Estimates for ideal, clean interfaces

rhombohedral Ti5Al2C3(0001)/cubic NaCl(100) junction
functional: ML-predicted r²SCAN+rVV10
remark: this method failed a lab check: work of separation
separation work: 0.6 J/m^2

orthorhombic LaRh(010)/cubic GaAs(100) junction
functional: ML-predicted r²SCAN+rVV10
remark: this method failed a lab check: work of separation
separation work: 2.6 J/m^2